At the ML-DFT (r2SCAN) level, cubic Pd2MnPb [Fm-3m] shows a permittivity at 633 nm (ε2) of 9.
According to ML-DFT (r2SCAN), monoclinic Sr6Sc4Al9Zn3Cu2 [C2/m] has a permittivity at 633 nm (ε2) of 18.
According to ML-DFT (r2SCAN), hexagonal ZrSe [P-6m2] has a permittivity at 633 nm (ε2) of 18.
At the ML-r2SCAN+rVV10 level, rhombohedral SrCaSnGe [R3m] shows a permittivity at 633 nm (ε2) of 12.
At the ML-DFT (r2SCAN) level, rhombohedral La3Rh2Ru7 [R-3m] shows a permittivity at 633 nm (ε2) of 32.
According to ML-DFT (r2SCAN), trigonal Rh7Cu4Al [P-3m1] has a permittivity at 633 nm (ε2) of 23.
At the ML-DFT (r2SCAN) level, monoclinic Ba2CuAu2 [C2/m] shows a permittivity at 633 nm (ε2) of 11.
At the ML-DFT (r2SCAN) level, Ca4In5Al [P4/mmm] shows a permittivity at 633 nm (ε2) of 15.
At the ML-DFT (r2SCAN) level, orthorhombic NaMn2Si2Pd [Imm2] shows a permittivity at 633 nm (ε2) of 17.
At the ML-DFT (r2SCAN) level, tetragonal La2Sn4CuAl3 [P-4m2] shows a permittivity at 633 nm (ε2) of 26.
At the ML-DFT (r2SCAN) level, tetragonal Zr4ZnCo4Si3 [P4mm] shows a permittivity at 633 nm (ε2) of 21.
According to ML-DFT (r2SCAN), NiCu2Au8 [C2/m] has a permittivity at 633 nm (ε2) of 12.
According to ML-DFT (r2SCAN), trigonal Zr2Cu4ZnAl [P-3m1] has a permittivity at 633 nm (ε2) of 19.
At the ML-DFT (r2SCAN) level, orthorhombic Zr2Sc6S4N [Cmcm] shows a permittivity at 633 nm (ε2) of 14.
At the ML-DFT (r2SCAN) level, orthorhombic Ta12Si3As [Pmmm] shows a permittivity at 633 nm (ε2) of 28.
According to ML-DFT (r2SCAN), rhombohedral AlSi2RuAu12 [R3m] has a permittivity at 633 nm (ε2) of 21.
According to ML-DFT (r2SCAN), orthorhombic Zr2Pt2Cu3 [Pma2] has a permittivity at 633 nm (ε2) of 20.
At the ML-DFT (r2SCAN) level, monoclinic Hf8Al7GaB16 [C2/m] shows a permittivity at 633 nm (ε2) of 19.
According to ML-DFT (r2SCAN), orthorhombic Ce4BSe3 [Cmcm] has a permittivity at 633 nm (ε2) of 8.
At the ML-DFT (r2SCAN) level, trigonal Ga3SiGeRu3Au4 [P-3m1] shows a permittivity at 633 nm (ε2) of 18.
At the ML-DFT (r2SCAN) level, rhombohedral CaLaInSn [R-3m] shows a permittivity at 633 nm (ε2) of 20.
According to ML-DFT (r2SCAN), EuBi3 [Pm-3m] has a permittivity at 633 nm (ε2) of 22.
At the ML-DFT (r2SCAN) level, CaYSi5Be2 [Pmm2] shows a permittivity at 633 nm (ε2) of 20.
According to ML-DFT (r2SCAN), triclinic MoSbAl [P1] has a permittivity at 633 nm (ε2) of 19.